# Neural-network predictions for known or invented materials

We ran ML-r²SCAN on a neutral Al vacancy defect in hexagonal SrPt3Al2 (space group P6/mmm) (under aluminum-rich conditions) and found that its energy of formation is 2.3 eV. When a neutral Sn vacancy in Mg2Pt3Sn2 (space group R3m) (Sn-rich) is calculated with ML-r²SCAN, the energy of formation is 2.1 eV. We ran ML-r²SCAN on a neutral Fe vacancy defect in rhombohedral Fe2Rh3 (space group R-3m) (under iron-rich conditions) and found that its energy of formation is 1.8 eV. We ran ML-r²SCAN on a neutral P vacancy defect in rhombohedral HfSi2P4 (space group R-3m) (under phosphorus-rich conditions) and found that its energy of formation is 2.0 eV. We ran ML-r²SCAN on a neutral As vacancy defect in tetragonal Ni3As (space group I-4) (under arsenic-rich conditions) and found that its energy of formation is 2.5 eV. We ran ML-r²SCAN on a neutral Ru vacancy defect in hexagonal Ru3Al (space group P63/mmc) (under ruthenium-rich conditions) and found that its energy of formation is 1.3 eV. When a neutral Pb vacancy in Rb4PbBr6 (space group R-3c) (Pb-rich) is calculated with ML-r2SCAN+rVV10, the energy of formation is 4.9 eV. We ran ML-r²SCAN on a neutral Ba vacancy defect in rhombohedral BaTiO3 (space group R-3) (under barium-rich conditions) and found that its energy of formation is 8.5 eV. When a neutral Co vacancy in CoTi4O8 (space group P-1) (Co-rich) is calculated with ML-r2SCAN+U, the energy of formation is 0.4 eV. When a neutral Ta vacancy defect in monoclinic VTaTe3 (space group P21/m) (under tantalum-rich conditions) is calculated with ML-r2SCAN+rVV10, the energy of formation is 1.5 eV. When a neutral Ta vacancy defect in monoclinic Zr4Ta2N5 (space group C2/m) (under tantalum-rich conditions) is calculated with ML-r²SCAN, the energy of formation is 2.0 eV. When a neutral Pt vacancy defect in tetragonal MoNiPt2 (space group I4/mmm) (under platinum-rich conditions) is calculated with ML-r²SCAN, the energy of formation is 2.3 eV. When a neutral Nb vacancy defect in tetragonal NbO2 (space group I41/a) (under niobium-rich conditions) is calculated with ML-r²SCAN, the energy of formation is 2.2 eV. We ran ML-r²SCAN on a neutral O vacancy in CuRhO3 (space group Cmmm) (O-rich) and found that its energy of formation is 2.4 eV. When a neutral O vacancy defect in cubic Mg2PdTiO6 (space group Fm-3m) (under oxygen-rich conditions) is calculated with ML-r²SCAN, the energy of formation is 2.0 eV. When a neutral Be vacancy in Hg2Cd2BeSe5 (space group I-4m2) (Be-rich) is calculated with ML-r2SCAN+rVV10, the energy of formation is 3.3 eV. When a neutral La vacancy defect in monoclinic Be3LaH9 (space group Cm) (under lanthanum-rich conditions) is calculated with ML-r²SCAN, the energy of formation is 7.6 eV. We ran ML-r²SCAN on a neutral N vacancy defect in monoclinic Ca2NbN3 (space group P21/c) (under nitrogen-rich conditions) and found that its energy of formation is 3.2 eV. When a neutral Ga vacancy defect in hexagonal Hf5Sc2Ga3Cu7 (space group P63/mcm) (under gallium-rich conditions) is calculated with ML-r²SCAN, the energy of formation is 2.9 eV. When a neutral F vacancy defect in rhombohedral CaZr6F12 (space group R-3) (under fluorine-rich conditions) is calculated with ML-r2SCAN+rVV10, the energy of formation is 6.0 eV. We ran ML-r²SCAN on a neutral Sn vacancy in SnPt3O8 (space group Immm) (Sn-rich) and found that its energy of formation is 8.3 eV. We ran ML-r²SCAN on a neutral C vacancy defect in orthorhombic Zr4SiC2 (space group Cmcm) (under carbon-rich conditions) and found that its energy of formation is 2.4 eV. We ran ML-r²SCAN on a neutral Cd vacancy defect in orthorhombic YCdScTe4 (space group Imma) (under cadmium-rich conditions) and found that its energy of formation is 2.3 eV. When a neutral Ni vacancy in NiPt6Si2 (space group C2/m) (Ni-rich) is calculated with ML-r²SCAN, the energy of formation is 0.7 eV. When a neutral Bi vacancy defect in orthorhombic Sr2BiInS5 (space group Cmc21) (under bismuth-rich conditions) is calculated with ML-r2SCAN+rVV10, the energy of formation is 3.7 eV. We ran ML-GGA-PBEsol on a neutral N vacancy defect in rhombohedral Hf3Nb3CoN2 (space group R-3m) (under nitrogen-rich conditions) and found that its energy of formation is 4.3 eV. When a neutral N vacancy in Hf2TiAgN (space group P4/mmm) (N-rich) is calculated with ML-r²SCAN, the energy of formation is 4.6 eV. We ran ML-r²SCAN on a neutral N vacancy defect in hexagonal CaWN2 (space group P63/mmc) (under nitrogen-rich conditions) and found that its energy of formation is 3.9 eV. When a neutral P vacancy defect in tetragonal Sr3La6Cu3Te4P4 (space group I-42m) (under phosphorus-rich conditions) is calculated with ML-r²SCAN, the energy of formation is 4.1 eV. We ran ML-r²SCAN on a neutral Y vacancy defect in orthorhombic YRhC2 (space group Amm2) (under yttrium-rich conditions) and found that its energy of formation is 4.9 eV. When a neutral O vacancy defect in triclinic NbSbO5 (space group P-1) (under oxygen-rich conditions) is calculated with ML-r²SCAN, the energy of formation is 2.9 eV. We ran ML-r²SCAN on a neutral N vacancy defect in orthorhombic CaCoN2 (space group Amm2) (under nitrogen-rich conditions) and found that its energy of formation is 0.9 eV.